formula; functional; remark; result
glassy Ge24Al4Se72; ML-HSE06; a learned potential made the glass; estimated gap without tail states 2.4 eV
glassy 62.1SiO2–13La2O3–24.9MgO (mol%); ML-r2SCAN; a learned potential made the glass; estimated Eg including tail states 4.5 eV
glassy Si0.87La0.13O1.36N0.384; ML-HSE06; a learned potential made the glass; estimated Eg including tail states 4.7 eV
glassy Sr0.57Si0.43O0.715N0.477; ML-HSE06; a learned potential made the glass; estimated Eg including tail states 3.2 eV
glassy Si0.7Ta0.25Sc0.05O1.162N0.626; ML-HSE06; a learned potential made the glass; estimated Eg including tail states 3.4 eV
amorphous As39Ga8Se45S8; ML-HSE06; a learned potential made the glass; estimated gap without tail states 2.1 eV
glassy Si0.59Y0.21Al0.2O1.072N0.482; ML-r2SCAN; a learned potential made the glass; estimated Eg including tail states 3.6 eV
amorphous Si58Sr34Ta8 oxynitride with 21% N; ML-HSE06; a learned potential made the glass; estimated Eg including tail states 4.2 eV
glassy Sb36S8Se56; ML-r2SCAN+D3; a learned potential made the glass; estimated gap without tail states 1.4 eV
glassy Si0.66Ta0.28Mg0.06O1.151N0.62; ML-r2SCAN; a learned potential made the glass; estimated Eg including tail states 2.5 eV
glassy 25.8Al2O3–40.3MgO–34GeO2 (mol%); ML-HSE06; a learned potential made the glass; estimated Eg including tail states 4.7 eV
amorphous Ge13Se21S66; ML-r2SCAN+D3; a learned potential made the glass; estimated gap without tail states 2.2 eV
amorphous Mg44Al42Si14 oxide; ML-HSE06; a learned potential made the glass; estimated Eg including tail states 5.0 eV
glassy Si0.58Sc0.33Al0.09O1.09N0.467; ML-r2SCAN; a learned potential made the glass; estimated Eg including tail states 3.2 eV
glassy Si0.89Sc0.06Ti0.05O1.133N0.558; ML-r2SCAN; a learned potential made the glass; estimated Eg including tail states 2.3 eV
glassy 64SiO2–28ZrO2–8MgO (mol%); ML-HSE06; a learned potential made the glass; estimated Eg including tail states 5.5 eV
glassy 63.9Al2O3-26.2SiO2-9.8TiO2 (mol%); ML-r2SCAN; a learned potential made the glass; estimated Eg including tail states 3.3 eV
glassy Si0.92Ti0.08O1.714N0.19; ML-HSE06; a learned potential made the glass; estimated Eg including tail states 3.9 eV
amorphous As60Al24Y16 oxide; ML-HSE06; a learned potential made the glass; estimated Eg including tail states 4.8 eV
glassy 82.4SiO2–9.4La2O3–8.2Al2O3 (mol%); ML-r2SCAN; a learned potential made the glass; estimated Eg including tail states 4.4 eV
glassy 81.4SiO2-15.5SrO-3.1Ta2O5 (mol%); ML-HSE06; a learned potential made the glass; estimated Eg including tail states 5.3 eV
glassy Si0.38Al0.33Ta0.29O1.053N0.618; ML-HSE06; a learned potential made the glass; estimated Eg including tail states 3.5 eV
glassy 65.5Al2O3–11.5Sc2O3–15.9TiO2–7.1SiO2 (mol%); ML-HSE06; a learned potential made the glass; estimated Eg including tail states 4.6 eV
glassy Ge30As5S65; ML-HSE06; a learned potential made the glass; estimated gap without tail states 3.0 eV
amorphous Sb88Y7La5 oxynitride with 6% N; ML-r2SCAN; a learned potential made the glass; estimated Eg including tail states 2.3 eV
amorphous Sb92Ta8 oxynitride with 40% N; ML-HSE06; a learned potential made the glass; estimated Eg including tail states 2.5 eV
glassy Ge30Zn25Te45; ML-HSE06; a learned potential made the glass; estimated gap without tail states 1.6 eV
glassy 55SiO2-45TiO2 (mol%); ML-HSE06; a learned potential made the glass; estimated Eg including tail states 4.5 eV
amorphous Te75Sc19Ta6 oxynitride with 21% N; ML-HSE06; a learned potential made the glass; estimated Eg including tail states 3.0 eV
glassy Si20As14S66; ML-HSE06; a learned potential made the glass; estimated gap without tail states 3.3 eV
glassy As45Ge6Se49; ML-HSE06; a learned potential made the glass; estimated gap without tail states 2.1 eV
glassy 85.1SiO2–14.9Sc2O3 (mol%); ML-HSE06; a learned potential made the glass; estimated Eg including tail states 5.7 eV